Estimates, from a fitted model

For each compound: ML-estimated fundamental gap [eV]; ML-estimated volume modulus [GPa]; ML-estimated Debye temperature [K]
MnO₃Sr₂ | 2.7, 101, 426
YCoAl₅Te₁₀ [P2₁/c, monoclinic] | 1.1, 31.6, 201
RbNiI3 | 1.5, 15.7, 121
B₀.₈P₀.₂ | 3.0, 186, 1213
MgFCl | 8.7, 49.7, 425
Nd3Se2N0.8Cl0.2O11 | 4.2, 84, 331
Li₂Hg₃Ge₂Sb₄S₁₄ | 2.1, 31.1, 202
CuNi(CO)₄ | 2.4, 43.0, 315
BiB₃S₄IBr₃ | 2.0, 16.6, 162
SnNCl [P4/nmm, tetragonal] | 2.5, 40.6, 264
Ga₄C₃ | 1.6, 141, 522
NaGaSnS₄ | 2.8, 22.8, 211
Ru₀.₇Os₀.₃O₂ | 0.38, 278, 523
Al₀.₉₅Cd₀.₀₅TaO₄ | 5.0, 219, 548
SrLaAl₃S₇ | 3.4, 46.3, 311
Rb0.04Na3.96Al4Ge19 | 0.78, 49.4, 284
Ca₀.₉₉Tb₀.₀₁Ga₁₂O₁₉ | 4.9, 198, 570
Cu₂GeSe₂.₃₆S₀.₆₄ | 1.1, 69, 258
CsAl5Hg4S12 | 2.8, 34.2, 204
CuIn₀.₉₇Zn₀.₀₃Se₂ | 1.0, 57, 226
H₁₀O₁₆Zn₇Zr₂ | 4.3, 76, 411
K₂Hg₃Te₄ | 1.5, 21.0, 118
Ba₂YAu₅S₆ | 1.9, 52, 176
PrAsO₃ | 3.6, 106, 363
In₂Ag₀.₄Cu₀.₆S₃.₅ | 1.4, 62, 242
HIn0.9Gd0.1O2 | 4.0, 115, 409
CdZn(CN₂)₂ [Pna2₁, orthorhombic] | 3.7, 60, 311
La₂CaRuO₆ | 0.8, 133, 391
PtO₂(SN)₂ | 2.1, 19.6, 199
Gd2Mo2S2O5 | 1.0, 132, 378
BaAg2SnSe3S | 1.5, 34.1, 165
Ba₂InOsO₆ | 1.4, 146, 391